Calculated results with some random noise added

Within approximate HSE06, interstitial H next to Ti substituting for Al in wurtzite AlN is found to have a ε(0/-1) − E_V of 3.48 eV.
A complex of F at an O site and substitutional Ti on the Hf sublattice in monoclinic HfO2 was studied in approximate HSE06, where its binding energy evaluated at the conduction band's bottom equals 0.38 eV.
The Ge_Al-Zr_Al complex in α-Al2O3 was studied in approximate HSE06 (remark: some electrons of Ge_Al–Zr_Al(-3) may be the host's own), where its transition level above valence band (-2/-3) equals 7.91 eV.
Manganese replacing a gallium atom paired with phosphorus on the nitrogen site in wurtzite GaN (P63mc) was studied in approximate HSE06, where its energy gain upon Mn_Ga(-1) + P_N(0) → Mn_Ga–P_N(-1) equals -0.13 eV.
Within approximate r2SCAN, interstitial Ru atoms [+1] in ZrO2 (P21/c) (monoclinic, unpaired electrons: 1) is found to have an activation energy for migration (within the (1 0 0) plane) of 3 eV.
A vacancy on the C site next to a V_C vacancy in 4H-SiC (P63mc) was studied in approximate HSE06, where its pair binding energy at total charge -2 equals 1.99 eV.
Within approximate HSE06, one N atom in place of a host O atom with Be at a site normally held by Ga as its nearest neighbour in beta-Ga2O3 (C2/m) (remark: Be_Ga–N_O(+4) has rearranged away from the named sites; Be_Ga–N_O(+4) may not be converged; the host may rearrange around Be_Ga–N_O(+3); the host may rearrange around Be_Ga–N_O(+4)) is found to have a distance of the +4/+3 level below the conduction band of 2.95 eV.